Surrogate-model predictions for real and hypothetical materials (not calculations):

Calculations on Zn$_5$Ir$_2$Sn in I4/mcm with ML-r2SCAN yield an estimated band gap of 0.00 eV.
With ML-r2SCAN+rVV10, we obtain for Zr$_{32}$H$_{20}$Cu$_2$Mo$_4$N$_4$O$_{17}$ in P-1 an estimated band gap of 0.00 eV.
With ML-r2SCAN, we obtain for Ba$_{21}$Ca$_3$Pb$_{16}$O$_{24}$ in I4/mmm an estimated band gap of 0.00 eV.
Calculations on Ta$_4$Al$_6$In$_2$B$_3$Rh$_{22}$ in P-3m1 with ML-r2SCAN yield an estimated band gap of 0.00 eV.
Calculations on Os2NbNi in Fm-3m with ML-r2SCAN yield an estimated band gap of 0.00 eV.
With ML-rev-vdW-DF2, we obtain for Sr8CaLa7Zn2Ag14 in I4mm an estimated band gap of 0.00 eV.
Calculations on CsCaTmS$_3$ in Cmcm with ML-optB88-vdW (remark: 4f levels left out) yield an estimated band gap of 2.40 eV.
With ML-r2SCAN, we obtain for calciolangbeinite-C (K$_2$Ca$_2$(SO$_4$)$_3$) an estimated band gap of 6.24 eV.
With ML-r2SCAN+rVV10, we obtain for Cs$_4$Na$_4$CuAg$_7$Br$_{16}$ in I222 an estimated band gap of 1.55 eV.
With ML-r2SCAN, we obtain for Sc$_2$CoRu in Fm-3m an estimated band gap of 0.00 eV.
Calculations on In2GaCo2Te7 in P2/c with ML-r2SCAN+rVV10 yield an estimated band gap of 0.00 eV.
Calculations on BaIr$_2$Al$_5$ in Immm with ML-r2SCAN yield an estimated band gap of 0.00 eV.